Output of a DFT surrogate for materials that may not exist.

Calculations on La(SeO4)Cl (C2/m) with ML-HSE06 yield an electronic permittivity of 2.92. With ML-r²SCAN with HSE06 band edges, we obtain for N on O's site in CaWO4 (I41/a) (in the growth that favours it most) (remark: further charges may be stable) a formation energy with Fermi level in mid gap of 2.10 eV. Calculations on La$_{3}$Ge$_{2}$ (R-3) with ML-PBEsol yield a formation energy of -0.76 eV/atom. With ML-r²SCAN with HSE06 band edges, we obtain for the Te self-interstitial in MgZnTe$_{2}$ (Pna2$_{1}$) (in the growth environment that most promotes this defect) (remark: further charges may be stable) a formation energy with Fermi level in mid gap of 1.84 eV. Calculations on diffusion of interstitial Na in KNaTe (P4/nmm) (ion charge: 1, path: the easiest) with ML-HSE06 on a learned potential's paths yield a migration barrier of 0.31 eV. With ML-HSE06, we obtain for the RbAu(211) surface (Pm-3m) (from the bulk band edges) an ionization potential of 3.04 eV. Calculations on glassy SiMgON (35.1 at.% Si, 3.1 at.% Mg, 39 at.% O and 22.9 at.% N) with an ML model of a learned potential yield a density of 2.62 g/cm³. With ML-r²SCAN+rVV10, we obtain for CsSbBr$_{6}$ (C2/m) a formation energy of -0.94 eV/atom. With ML-r²SCAN+rVV10, we obtain for the ML PbI$_{2}$/Mo(110) interface a unrelaxed work of separation of 2.13 J/m². Calculations on C$_{8}$H$_{7}$ClFNO (C2/m) with ML-r²SCAN+rVV10 yield an electron effective mass of 4.9 m_e. Calculations on Hg0.5625Zn0.1875Cd0.25Te/CdSe on Zn0.0625Mg0.9375Te(001) with ML-HSE06+SOC (remark: this method failed a lab check) yield an electron barrier from the first layer into the second of 0.00 eV. Calculations on amorphous Si46Ba41B13 oxide with ML-r²SCAN with HSE06's shift (remark: a learned potential made the glass; this method failed a lab check) yield a predicted Tauc gap of 6.03 eV. With ML-r²SCAN with HSE06 band edges, we obtain for a Ti$_{5}$Sn$_{3}$ contact on InP(100) (remark: this method failed a lab check) an electron barrier of 0.37 eV. With ML-r2SCAN, we obtain for the Zr$_{30}$In$_{5}$CSn$_{18}$(10-12) surface (P-31m) a work function of 3.98 eV. Calculations on the PdO(101) surface (P4$_{2}$/mmc) with ML-PBEsol yield a work function of 5.41 eV. With ML-r2SCAN, we obtain for a dilute Be solute in W (Pm-3n) a heat of solution from its element of 0.45 eV.